These calculated values have been blurred a little, so none is exact

Compound	Symmetry	System	Method	Remark	Result
InP	F-43m	Be migration by the interstitial mechanism, zinc-blende, charge +2	approximate r2SCAN	-	energy barrier for diffusion (excluding formation) (in all three dimensions) 1.35 eV
HfZrO4	Pc	Sc_Hf-Ti_Hf complex, an ordered alloy	approximate HSE06	-	binding energy of the -3 complex -0.27 eV
monoclinic ZrO2	-	substitutional Cl on the O site directly beside the La-on-Zr substitution	approximate HSE06	-	energy of the +2/0 transition above the valence band top 0.69 eV
wurtzite GaN	-	complex of Cd at a Ga site and Sn in place of one Ga atom	approximate HSE06	-	binding energy (positive if they attract) (Cd_Ga(-1) + Sn_Ga(+1) → Cd_Ga–Sn_Ga(0)) 0.2 eV
zinc-blende CdTe	F-43m	Ag-on-Cd substitution in the first coordination shell of the Cd monovacancy	approximate HSE06	Ag_Cd–v_Cd can rearrange into a lower defect	reaction energy gain for Ag_Cd(0) + v_Cd(0) → Ag_Cd–v_Cd(0) 0.51 eV
4H-SiC	-	Si monovacancy and Ga at a site normally held by Si on neighbouring sites	approximate HSE06	Ga_Si–v_Si(-1) can rearrange into a lower defect; Ga_Si–v_Si can rearrange into a lower defect	CBM-referenced depth of ε(-1/-2) 1 eV
wurtzite ZnO	-	vacant Zn site in the first coordination shell of N substituting for O	approximate HSE06	N_O–v_Zn can rearrange into a lower defect	ε(+1/-2) referenced to the valence band edge 1.74 eV
zinc-blende BAs	-	Si_B-V_B pair	approximate HSE06	-	depth of the 0/-1 level below the CBM 1.11 eV